Approximate values from a learned model for materials that may not exist (not simulated directly)

ML-r2SCAN meta-GGA gives a (110)-oriented monoclinic Br3 La3 Li6 N4 surface (space group Cm) an IP of 3.61 eV.
ML-r2SCAN meta-GGA gives a (101)-oriented monoclinic Ba1 Bi2 Ge1 P1 surface (space group P2<sub>1</sub>) an IP of 3.89 eV.